| Crystal | Space group | Case | Method | Remark | Ionization potential [eV] |
|---|---|---|---|---|---|
| TlBiTe2 | R-3m | (0001) surface, from the bulk band edges | ML-r2SCAN+rVV10 | - | 4.02 |
| (11-1)-oriented Ga2 S3 Se1 Zn1 surface | P1 | from the bulk band edges | ML-DFT-HSE06 | - | 7.09 |
| (110)-oriented Ge2 N2 O1 surface | Cmc2<sub>1</sub> | from the bulk band edges | ML-DFT-HSE06 | - | 8.02 |
| (101)-oriented ordered Cd<sub>0.5</sub>Zn<sub>0.5</sub>S surface | I-42d | from the bulk band edges | ML-DFT-r2SCAN | - | 6.42 |
| (103)-oriented Hg2 Se5 Sr1 Zn2 surface | I-4m2 | from the bulk band edges | ML-r2SCAN+rVV10 | - | 5.37 |
| K2Er2B2SeO10 | P21/c | (001) surface, from the bulk band edges | ML-DFT-HSE06 | 4f levels left out | 6.84 |
| (100)-oriented Cl4 Pd1 Tl2 surface | P4/ncc | from the bulk band edges | ML-DFT-r2SCAN | - | 5.42 |
| (010)-oriented Bi2 O1 Se2 surface | Cmc2<sub>1</sub> | from the bulk band edges | ML-DFT-r2SCAN | - | 5.35 |
| (100)-oriented Cs1 O5 Pd1 Rb1 Te1 surface | P2<sub>1</sub>/m | from the bulk band edges | ML-DFT-r2SCAN | - | 3.36 |
| (10-11)-oriented Er1 Na1 Se2 surface | R-3m | from the bulk band edges | ML-DFT-r2SCAN | 4f levels left out | 5.18 |
| (10-11)-oriented Ge1 O6 Pb1 Te1 surface | P312 | from the bulk band edges | ML-DFT-HSE06 | - | 7.24 |
| (21-31)-oriented C4 Mg3 O12 Sr1 surface | R32 | from the bulk band edges | ML-DFT-r2SCAN | - | 6.68 |
| (0001)-oriented H2 O6 P2 Zr1 surface | P-3 | from the bulk band edges | ML-DFT-HSE06 | - | 8.33 |
| (110)-oriented B2 C2 Sn1 surface | Pnnm | from the bulk band edges | ML-DFT-HSE06 | - | 4.54 |
| (001)-oriented S4 Si1 Sr2 surface | P2<sub>1</sub>/m | from the bulk band edges | ML-DFT-HSE06 | - | 4.84 |
| (001)-oriented Co1 Cu1 O2 Rb1 surface | P-42<sub>1</sub>m | from the bulk band edges | ML-r2SCAN+U | - | 1.72 |